Estimates, from a fitted model

IIRC the ML-estimated atomic volume Ω of NaMgH2Si3O7 is around 11.7 Å³ per atom.

B0.8Os0.2 exhibits an ML-estimated elastic constant C33 of 684 gigapascals.

Sample: Sn3As0.1P0.9O5F. Known ML-estimated forbidden gap: 3.8 eV.

Example 2.3. Rb₂TlBr₅ has an ML-estimated formation enthalpy of -1.4 eV/atom.